1. amorphous Sb21Ge8Ga4Se67: ML-r2SCAN+D3 (remark: a learned potential made the glass) formation energy E_f -0.19 eV atom⁻¹
2. SiMgON glass (23.6 at.% Si, 20.1 at.% Mg, 34.3 at.% O and 22 at.% N): ML-DFT-r2SCAN (remark: a learned potential made the glass) formation energy E_f -2.16 eV atom⁻¹
3. Al-Sc-O glass (cation ratio Al:Sc = 66:34): ML-DFT-r2SCAN (remark: a learned potential made the glass) formation energy E_f -3.30 eV atom⁻¹
4. amorphous Al71Si23Sc6 oxide: ML-DFT-r2SCAN (remark: a learned potential made the glass) formation energy E_f -3.11 eV atom⁻¹
5. Te-Ga-Se glass (15 at.% Ga and 14 at.% Se, balance Te): ML-r2SCAN+D3 (remark: a learned potential made the glass) formation energy E_f -0.08 eV atom⁻¹
6. amorphous Si37Ta35Al28 oxide: ML-DFT-r2SCAN (remark: a learned potential made the glass) formation energy E_f -2.97 eV atom⁻¹
7. Se-Si-Ga glass (34 at.% Si and 4 at.% Ga, balance Se): ML-r2SCAN+D3 (remark: a learned potential made the glass) formation energy E_f -0.38 eV atom⁻¹
8. amorphous Mg51Si36Y13 oxide: ML-DFT-r2SCAN (remark: a learned potential made the glass) formation energy E_f -3.06 eV atom⁻¹
9. tantalum silicon scandium oxide glass (Si/(Ta+Si+Sc) = 0.47, Sc/(Ta+Si+Sc) = 0.04): ML-DFT-r2SCAN (remark: a learned potential made the glass) formation energy E_f -2.96 eV atom⁻¹
10. amorphous Al44Co44Si12 oxide: ML-DFT-r2SCAN (remark: a learned potential made the glass) formation energy E_f -2.66 eV atom⁻¹
11. silicon tantalum aluminum oxide glass (Ta/(Si+Ta+Al) = 0.25, Al/(Si+Ta+Al) = 0.16): ML-DFT-r2SCAN (remark: a learned potential made the glass) formation energy E_f -2.94 eV atom⁻¹
12. amorphous Al45Si44Y11 oxide: ML-DFT-r2SCAN (remark: a learned potential made the glass) formation energy E_f -3.10 eV atom⁻¹
13. amorphous Si24Sb26Ga9Te19S22: ML-r2SCAN+D3 (remark: a learned potential made the glass) formation energy E_f -0.16 eV atom⁻¹
14. silicon magnesium tantalum oxide glass (Mg/(Si+Mg+Ta) = 0.37, Ta/(Si+Mg+Ta) = 0.13): ML-DFT-r2SCAN (remark: a learned potential made the glass) formation energy E_f -2.93 eV atom⁻¹
15. amorphous Si55La45 oxynitride with 20% N: ML-DFT-r2SCAN (remark: a learned potential made the glass) formation energy E_f -2.92 eV atom⁻¹
16. Te-Se-Ge-Si-Sb glass (24 at.% Se, 23 at.% Ge, 18 at.% Si and 7 at.% Sb, balance Te): ML-r2SCAN+D3 (remark: a learned potential made the glass) formation energy E_f -0.05 eV atom⁻¹
17. amorphous Ga84Ta10Sc6 oxynitride with 20% N: ML-DFT-r2SCAN (remark: a learned potential made the glass) formation energy E_f -2.06 eV atom⁻¹
18. SiMgSrON glass (27.2 at.% Si, 6.9 at.% Mg, 6.5 at.% Sr, 42.8 at.% O and 16.6 at.% N): ML-DFT-r2SCAN (remark: a learned potential made the glass) formation energy E_f -2.43 eV atom⁻¹
19. amorphous Ga20Sb4Te76: ML-r2SCAN+D3 (remark: a learned potential made the glass) formation energy E_f -0.09 eV atom⁻¹
20. Ge-Se-Si-Ga glass (35 at.% Se, 14 at.% Si and 13 at.% Ga, balance Ge): ML-r2SCAN+D3 (remark: a learned potential made the glass) formation energy E_f -0.17 eV atom⁻¹
21. Te-Ga-As glass (12 at.% Ga and 5 at.% As, balance Te): ML-r2SCAN+D3 (remark: a learned potential made the glass) formation energy E_f 0.00 eV atom⁻¹
22. magnesium yttrium silicon oxide glass (Y/(Mg+Y+Si) = 0.25, Si/(Mg+Y+Si) = 0.15): ML-DFT-r2SCAN (remark: a learned potential made the glass) formation energy E_f -3.12 eV atom⁻¹
23. YSiMgON glass (19.8 at.% Y, 14.3 at.% Si, 8 at.% Mg, 41.1 at.% O and 16.8 at.% N): ML-DFT-r2SCAN (remark: a learned potential made the glass) formation energy E_f -2.76 eV atom⁻¹
24. Ga-Sc-O glass (cation ratio Ga:Sc = 93:7): ML-DFT-r2SCAN (remark: a learned potential made the glass) formation energy E_f -2.33 eV atom⁻¹